Rough figures, taken from calculations and perturbed at random.

Question: For P41212 SiO2(100) on I4/mmm Sr2ZnN2(110), what is the work per unit area to separate the interface into two free surfaces in approximate r²SCAN+rVV10? Answer: 2.2 J/m^2.
Estimated work per unit area to separate the interface into two free surfaces for a BeO(0001)A [P63mc]/YFeO3(110) [Pnma] junction (approximate r²SCAN+rVV10): 2.06 J/m^2.
The approximate r²SCAN+rVV10 data give the work per unit area to separate the interface into two free surfaces for a Ca2AsI(10-14) [R-3m]/GaSb(110) [F-43m] junction as about 0.6 J/m^2.
In the approximate r²SCAN+rVV10 description of TiN(001) bonded to Nb2C(0001), the reversible work per unit area to separate the interface into two free surfaces is about 2.69 J/m^2.
Density functional theory with approximate r²SCAN+rVV10 puts the work per unit area to separate the interface into two free surfaces for a ZrIr3(111) [Pm-3m]/PrHg(111) [Pm-3m] junction at about 3.28 J/m^2.
[approximate r²SCAN+rVV10] The work per unit area to separate the interface into two free surfaces for a La2BiO2(101) [I4/mmm]/InF3(01-12) [R-3c] junction (remark: this method failed a lab check: work of separation) is about 3.21 J/m^2.
Using approximate r²SCAN+rVV10, we find that the work per unit area to separate the interface into two free surfaces for P3121 IrGe4(0001) on Cmcm TlI(010) (remark: this method failed a lab check: work of separation) is about 0.4 J/m^2.
Here the work per unit area to separate the interface into two free surfaces for a Te3SeO8(001) [P-1]/RuSi(110) [P213] junction is given by approximate r²SCAN+rVV10 as 1.6 J/m^2.
